{"formula": "KFeTe2", "sg": "C2/c", "case": "for T = 300 K", "xc": "ML-r²SCAN", "phonon thermal conductivity of the isotopically pure crystal [W/(m K)]": 0.78}
{"formula": "HfTaZnCuF14", "sg": "P-1", "xc": "ML-r²SCAN", "r2SCAN-BTE orientationally averaged lattice thermal conductivity at room temperature in the isotopically pure limit [W/(m K)]": 1.51}
{"formula": "ZnSO3·5H2O", "sg": "P1", "case": "temperature: 300", "xc": "ML-r2SCAN+rVV10", "r2SCAN-BTE orientationally averaged lattice thermal conductivity at room temperature in the isotopically pure limit [W/(m K)]": 1.75}
{"formula": "Ag2GeTeS2", "sg": "Cc", "case": "for T = 300 K", "xc": "ML-r2SCAN+rVV10", "phonon thermal conductivity of the isotopically pure crystal [W/(m K)]": 0.42}
{"formula": "Mg2Sn3O8", "sg": "R-3m", "case": "for T = 300 K", "xc": "ML-r2SCAN+rVV10", "phonon thermal conductivity of the isotopically pure crystal [W/(m K)]": 13.5}
{"formula": "ZrCoBi", "sg": "F-43m", "xc": "ML-r²SCAN", "r2SCAN-BTE orientationally averaged lattice thermal conductivity at room temperature in the isotopically pure limit [W/(m K)]": 18.8}
{"formula": "RhSbO4", "sg": "Pbcn", "xc": "ML-r²SCAN", "r2SCAN-BTE orientationally averaged lattice thermal conductivity at room temperature in the isotopically pure limit [W/(m K)]": 27.8}
{"formula": "Rb3Sc2NpS6", "sg": "C2/m", "xc": "ML-r²SCAN", "r2SCAN-BTE orientationally averaged lattice thermal conductivity at room temperature in the isotopically pure limit [W/(m K)]": 2.80}
{"formula": "CaZr(GaO3)2", "sg": "R-3", "case": "for T = 300 K", "xc": "ML-r²SCAN", "phonon thermal conductivity of the isotopically pure crystal [W/(m K)]": 5.8}
{"formula": "CrN2", "sg": "P-6m2", "case": "for T = 300 K", "xc": "ML-r²SCAN", "phonon thermal conductivity of the isotopically pure crystal [W/(m K)]": 221}
{"formula": "Ca4Sb2Te", "sg": "Fd-3m", "case": "at 300 K", "xc": "ML-r2SCAN+rVV10", "phonon thermal conductivity of the isotopically pure crystal [W/(m K)]": 2.50}
{"formula": "BaSmCuS3", "sg": "Cmcm", "case": "temperature: 300", "xc": "ML-r2SCAN+rVV10", "r2SCAN-BTE orientationally averaged lattice thermal conductivity at room temperature in the isotopically pure limit [W/(m K)]": 2.33}
{"formula": "TmBi2O4I", "sg": "P4/mmm", "case": "for T = 300 K", "xc": "ML-r²SCAN", "phonon thermal conductivity of the isotopically pure crystal [W/(m K)]": 5.5}
{"formula": "Th3TlGaTe8", "sg": "P-42m", "case": "for T = 300 K", "xc": "ML-r²SCAN", "phonon thermal conductivity of the isotopically pure crystal [W/(m K)]": 0.63}
{"formula": "Sr2Mg4ZrHg7Se10O5", "sg": "P63/mmc", "case": "for T = 300 K", "xc": "ML-r²SCAN", "phonon thermal conductivity of the isotopically pure crystal [W/(m K)]": 0.87}
{"formula": "BiAsO4", "sg": "Pnna", "case": "at 300 K", "xc": "ML-r²SCAN", "phonon thermal conductivity of the isotopically pure crystal [W/(m K)]": 2.48}
{"formula": "Ba3Sr2CaMn3S9", "sg": "Cmcm", "case": "for T = 300 K", "xc": "ML-r2SCAN+rVV10", "phonon thermal conductivity of the isotopically pure crystal [W/(m K)]": 1.82}
{"formula": "MgInAsSe", "sg": "R3m", "case": "for T = 300 K", "xc": "ML-r2SCAN+rVV10", "phonon thermal conductivity of the isotopically pure crystal [W/(m K)]": 14.6}
{"formula": "LiInTeSe", "sg": "Cc", "xc": "ML-r2SCAN+rVV10", "r2SCAN-BTE orientationally averaged lattice thermal conductivity at room temperature in the isotopically pure limit [W/(m K)]": 4.4}
{"formula": "Mn2Cd2ZnTe5", "sg": "I-4m2", "case": "for T = 300 K", "xc": "ML-r2SCAN+rVV10", "phonon thermal conductivity of the isotopically pure crystal [W/(m K)]": 4.4}
{"formula": "Ag2AsS2", "sg": "Pc", "xc": "ML-r²SCAN", "r2SCAN-BTE orientationally averaged lattice thermal conductivity at room temperature in the isotopically pure limit [W/(m K)]": 0.38}
{"formula": "Ca2TiO4", "sg": "P4322", "xc": "ML-r²SCAN", "r2SCAN-BTE orientationally averaged lattice thermal conductivity at room temperature in the isotopically pure limit [W/(m K)]": 5.2}
{"formula": "Cs3TbBi2", "sg": "Ibam", "case": "temperature: 300", "xc": "ML-r²SCAN", "r2SCAN-BTE orientationally averaged lattice thermal conductivity at room temperature in the isotopically pure limit [W/(m K)]": 0.40}
{"formula": "AgIn3P2Te2", "sg": "P-4m2", "xc": "ML-r2SCAN+rVV10", "r2SCAN-BTE orientationally averaged lattice thermal conductivity at room temperature in the isotopically pure limit [W/(m K)]": 2.01}
{"formula": "ZrPdSn", "sg": "F-43m", "xc": "ML-r2SCAN+rVV10", "r2SCAN-BTE orientationally averaged lattice thermal conductivity at room temperature in the isotopically pure limit [W/(m K)]": 17.2}
{"formula": "MgHf2S5", "sg": "Pbcn", "xc": "ML-r²SCAN", "r2SCAN-BTE orientationally averaged lattice thermal conductivity at room temperature in the isotopically pure limit [W/(m K)]": 3.7}
{"formula": "K3C3S2N3O", "sg": "R-3", "case": "at 300 K", "xc": "ML-r²SCAN", "phonon thermal conductivity of the isotopically pure crystal [W/(m K)]": 0.63}
{"formula": "GeI2Br", "sg": "C2/m", "case": "for T = 300 K", "xc": "ML-r2SCAN+rVV10", "phonon thermal conductivity of the isotopically pure crystal [W/(m K)]": 0.37}
{"formula": "Ga2SeS2", "sg": "I41md", "case": "temperature: 300", "xc": "ML-r2SCAN+rVV10", "r2SCAN-BTE orientationally averaged lattice thermal conductivity at room temperature in the isotopically pure limit [W/(m K)]": 4.6}
{"formula": "wadeite-type K2TiSi3O9", "case": "for T = 300 K", "xc": "ML-r²SCAN", "phonon thermal conductivity of the isotopically pure crystal [W/(m K)]": 2.26}
{"formula": "RbNaZnBr2Cl2", "sg": "Pmc21", "case": "temperature: 300", "xc": "ML-r²SCAN", "r2SCAN-BTE orientationally averaged lattice thermal conductivity at room temperature in the isotopically pure limit [W/(m K)]": 0.40}
{"formula": "KTlCdS3", "sg": "Cc", "case": "temperature: 300", "xc": "ML-r2SCAN+rVV10", "r2SCAN-BTE orientationally averaged lattice thermal conductivity at room temperature in the isotopically pure limit [W/(m K)]": 0.64}